{"formula": "LaCu3", "sg": "I4/mmm", "xc": "ML-r2SCAN meta-GGA", "bulk resistivity at room temperature [micro-ohm cm]": 38.2}
{"formula": "orthorhombic Zn₂CuTePd₂", "sg": "Imm2, No. 44", "xc": "ML-r2SCAN meta-GGA", "bulk resistivity at room temperature [micro-ohm cm]": 20.0}
{"formula": "LiHgBi", "sg": "Pnma", "xc": "ML-DFT (PBEsol)", "bulk resistivity at room temperature [micro-ohm cm]": 60}
{"formula": "hexagonal MnTi₃N₂", "sg": "P6₃/mmc, No. 194", "xc": "ML-DFT (PBEsol)", "bulk resistivity at room temperature [micro-ohm cm]": 59}
{"formula": "monoclinic Sr₁₄V₂Ge₇Pt₈N₈", "sg": "P2₁/m, No. 11", "xc": "ML-DFT (PBEsol)", "bulk resistivity at room temperature [micro-ohm cm]": 72}
{"formula": "orthorhombic Sc₃IrS₂", "sg": "Immm, No. 71", "xc": "ML-r2SCAN meta-GGA", "bulk resistivity at room temperature [micro-ohm cm]": 47}
{"formula": "Zr2MoN2", "sg": "C2/m", "xc": "ML-r2SCAN meta-GGA", "bulk resistivity at room temperature [micro-ohm cm]": 28.1}
{"formula": "tetragonal Co₂Au₄Ga", "sg": "I4/mmm, No. 139", "xc": "ML-r2SCAN meta-GGA", "bulk resistivity at room temperature [micro-ohm cm]": 14.9}
{"formula": "rhombohedral V₅W₃Se₁₄", "sg": "R3, No. 146", "xc": "ML-r2SCAN meta-GGA", "bulk resistivity at room temperature [micro-ohm cm]": 171}
{"formula": "hexagonal Ba₂C₁₂HS", "sg": "P6̄m2, No. 187", "xc": "ML-DFT (PBEsol)", "bulk resistivity at room temperature [micro-ohm cm]": 9.2}
{"formula": "tetragonal Hf₂In", "sg": "I4/mcm, No. 140", "xc": "ML-r2SCAN meta-GGA", "bulk resistivity at room temperature [micro-ohm cm]": 49}
{"formula": "TiNi8Zn3", "sg": "Pmma", "xc": "ML-r2SCAN meta-GGA", "bulk resistivity at room temperature [micro-ohm cm]": 20.1}
{"formula": "CaTa3Ti2Bi6", "sg": "P2", "xc": "ML-r2SCAN meta-GGA", "bulk resistivity at room temperature [micro-ohm cm]": 64}
{"formula": "cubic Sn₂MnHf", "sg": "Fm3̄m, No. 225", "xc": "ML-DFT (PBEsol)", "bulk resistivity at room temperature [micro-ohm cm]": 32.4}
{"formula": "Sc2GeTe", "sg": "R-3m", "xc": "ML-r2SCAN meta-GGA", "bulk resistivity at room temperature [micro-ohm cm]": 24.4}
{"formula": "trigonal Th₂GaP", "sg": "P3m1, No. 156", "xc": "ML-r2SCAN meta-GGA", "bulk resistivity at room temperature [micro-ohm cm]": 49}
{"formula": "tetragonal La₆Sn₃Se₂", "sg": "P4₂/mnm, No. 136", "xc": "ML-PBEsol + SOC", "bulk resistivity at room temperature [micro-ohm cm]": 150}
{"formula": "rhombohedral La₃Dy₂Al₄₅Ag₆Pd₄", "sg": "R3m, No. 160", "xc": "ML-r2SCAN meta-GGA", "bulk resistivity at room temperature [micro-ohm cm]": 30.8}
{"formula": "monoclinic CsTaMoWTe₃", "sg": "Pm, No. 6", "xc": "ML-r2SCAN meta-GGA", "bulk resistivity at room temperature [micro-ohm cm]": 157}
{"formula": "tetragonal Fe₆Ga₂B", "sg": "P4/mmm, No. 123", "xc": "ML-r2SCAN meta-GGA", "bulk resistivity at room temperature [micro-ohm cm]": 38.1}
{"formula": "cubic V₃Co₂Mn", "sg": "P4₁32, No. 213", "xc": "ML-r2SCAN meta-GGA", "bulk resistivity at room temperature [micro-ohm cm]": 90}
{"formula": "Ti3Pd4Al2", "sg": "C2/m", "xc": "ML-r2SCAN meta-GGA", "bulk resistivity at room temperature [micro-ohm cm]": 89}
{"formula": "orthorhombic HfNb₂Ge", "sg": "Cmcm, No. 63", "xc": "ML-r2SCAN meta-GGA", "bulk resistivity at room temperature [micro-ohm cm]": 35.6}
{"formula": "tetragonal ThPd₂Si₂", "sg": "I4/mmm, No. 139", "xc": "ML-r2SCAN meta-GGA", "bulk resistivity at room temperature [micro-ohm cm]": 17.1}